GaS2 (P21) / ML-r²SCAN and r²SCAN+rVV10 / high-frequency dielectric constant: 5.62
Ba2ScSbO6 (P21/c) / ML-DFT-r2SCAN / optical dielectric constant calculated with r2SCAN: 4.18
Ba$_3$As$_2$O$_5$Se (P4/mmm, no. 123) / ML-DFT-r2SCAN / high-frequency dielectric constant: 4.59
Gd2TaO5 (Cm) / ML-DFT-r2SCAN / high-frequency dielectric constant: 5.35
barium zinc tungstate (Ba$_2$ZnWO$_6$) (P3$_1$21, no. 152) / ML-DFT-r2SCAN / high-frequency dielectric constant: 4.47
germanium(II) selenide (GeSe) (Pnma, no. 62) / ML-HSE06, on the structure from r²SCAN+D4 / HSE06 electronic dielectric constant: 11.9
BaSmAlO4 (Pmn21) / ML-DFT-r2SCAN / high-frequency dielectric constant: 3.86
Ni$_2$La$_2$O$_5$ (C2/c, no. 15) / ML-DFT-HSE06 / high-frequency dielectric constant: 4.81
TlRhSrO$_6$ (P312, no. 149) / ML-DFT-HSE06 / high-frequency dielectric constant: 6.94
YLaSi$_2$Se$_6$ (P4/mnc, no. 128) / ML-DFT-r2SCAN / optical dielectric constant calculated with r2SCAN: 6.97
MoFe$_3$Se$_2$O$_9$ (C2/c, no. 15) / ML-DFT-HSE06 / high-frequency dielectric constant: 4.28
lithium rubidium molybdate (RbLiMoO$_4$) (Cc, no. 9) / ML-DFT-HSE06 / high-frequency dielectric constant: 2.46
InZnEr$_6$TePS$_9$ (R3m, no. 160) / ML-DFT-r2SCAN / optical dielectric constant calculated with r2SCAN: 6.43
magnesium metasilicate (MgSiO$_3$) (C2/c, no. 15) / ML-DFT-r2SCAN / high-frequency dielectric constant: 2.70
ZnMgNa$_2$P$_2$ (P$\bar{6}$m2, no. 187) / ML-DFT-r2SCAN / optical dielectric constant calculated with r2SCAN: 7.18
Ge(PO4)F (Pnma) / ML-DFT-HSE06 / high-frequency dielectric constant: 2.71
Ga$_4$In$_3$CrSc$_8$O$_{24}$ (Imma, no. 74) / ML-DFT-HSE06 / high-frequency dielectric constant: 3.99
Zr$_2$N$_2$S (P$\bar{3}$m1, no. 164) / ML-DFT-r2SCAN / optical dielectric constant calculated with r2SCAN: 8.8
CuZnBa$_6$O$_8$ (C2/m, no. 12) / ML-DFT-r2SCAN / high-frequency dielectric constant: 4.39
ZnLi$_4$P$_2$ (I2$_1$2$_1$2$_1$, no. 24) / ML-DFT-HSE06 / high-frequency dielectric constant: 7.06
Ta$_9$O$_{25}$As (C2, no. 5) / ML-DFT-r2SCAN / optical dielectric constant calculated with r2SCAN: 4.66
Li2AsPSe4 (P1) / ML-r²SCAN and r²SCAN+rVV10 / high-frequency dielectric constant: 6.41
HfYCl$_7$ (P2$_1$, no. 4) / ML-DFT-r2SCAN / high-frequency dielectric constant: 3.06
cesium cadmium trichloride (CsCdCl$_3$) (P6$_3$/mmc, no. 194) / ML-r²SCAN and r²SCAN+rVV10 / high-frequency dielectric constant: 2.97